Estimates from a network trained on simulations for possibly hypothetical materials (not first-principles results)

Li₆MnV₂O₆(01-12) slab (space group P3₁, No. 144) by ML-r²SCAN -> surface energy per unit area 0.9 J m-2
La2YTa2Ga3Au6 (space group I4/m) by ML-r²SCAN -> E_f -0.6 eV per atom
Sb₂TeS₂ (space group R3m, No. 160) by ML-r²SCAN+rVV10 -> shear modulus 21 GPa
ZnAu₂F₈ (space group P2₁/c, No. 14), In_Zn by ML-DD-RSH-CAM (remark: further charges may be stable) -> (+1/0) defect level above the top of the valence band 4.6 eV
GaAs(110) (F-43m) on top of BiGaO₃(001) (Pcca) by ML-r²SCAN+rVV10 with HSE06 band edges -> Ev(GaAs) - Ev(BiGaO₃) 2.3 eV
GeOSe (space group P2₁/c, No. 14) by ML-r²SCAN+rVV10 -> effective mass (holes) 1.9 m_0
Zn₀.₅₆₂₅Cd₀.₄₃₇₅Se/AlAs interface (substrate: InAs(110)) by ML-HSE06+SOC (remark: this method failed a lab check) -> Ev(Zn₀.₅₆₂₅Cd₀.₄₃₇₅Se) - Ev(AlAs) -0.6 eV
RuTiO₄ (space group Cmmm, No. 65), temperature: 300 by ML-r²SCAN -> direction-averaged phonon thermal conductivity of the isotopically pure crystal at 300 K from the Boltzmann transport equation with r2SCAN 18 W/m-K
Cu₂MgSiSeS₃ (space group Cm, No. 8), Li_Mg by ML-r²SCAN with HSE06 band edges (remark: further charges may be stable) -> (0/-1) defect level above the top of the valence band 0.2 eV
C₁₄H₉F₃N₄O(101) slab (space group P-1, No. 2), from the bulk band edges by ML-r²SCAN+rVV10 -> VBM depth below vacuum 6.0 eV
KTlZn₂(BO₃)₂(010) slab (space group P-1, No. 2), from the bulk band edges by ML-HSE -> VBM depth below vacuum 6.1 eV
Sr₂HOCl (space group P3m1, No. 156) by ML-r²SCAN+rVV10 -> conduction-band effective mass 0.9 m_0
MgBi₂O₄ (space group Pnma, No. 62) by ML-r²SCAN -> direction-averaged phonon thermal conductivity of the isotopically pure crystal at 300 K from the Boltzmann transport equation with r2SCAN 1.9 W/m-K
amorphous Ga70Ti30 oxide by ML-r²SCAN with HSE06's shift (remark: a learned potential made the glass; this method failed a lab check) -> predicted Tauc gap energy ET 4.3 eV
amorphous Si90Ca7B3 oxynitride with 35% N by ML-r²SCAN+rVV10 (remark: a learned potential made the glass) -> Young modulus 117 GPa
MgInBSe₄ (space group I-4, No. 82) by ML-r²SCAN+rVV10 -> conduction-band effective mass 0.26 m_0
MgGaBSnN4 (space group P-421c) by ML-r²SCAN -> predicted energy band gap 1.8 eV
Nb₂Se(001) (C2/m) on an Ar(100) (Fm-3m) substrate, fit 3 by ML-r²SCAN+rVV10 (remark: this method failed a lab check) -> W_sep 0.2 J m-2
amorphous Si42Mg29P29 oxide by ML-r²SCAN+rVV10 (remark: a learned potential made the glass) -> E_form -2.8 eV per atom
amorphous La43Si42Ta15 oxynitride with 24% N by an ML model of a learned potential -> dens. 5.4 g/cc
TaW₂MnB₄(111) slab (space group Pmm2, No. 25) by ML-RPBE -> Ead of H using RPBE -0.3 eV
Ba₂Ho₂ZnTe₂O₁₁ (space group Pnma, No. 62) by ML-HSE (remark: 4f levels left out) -> predicted energy band gap 3.2 eV
Ca₂LaTaO₆ (space group R-3, No. 148) by ML-HSE -> predicted energy band gap 5.6 eV
a-Al₂₃Ti₁₃Si₁.₁O₆₂.₈ by ML-HSE (remark: a learned potential made the glass) -> predicted band gap (tail states included) 4.3 eV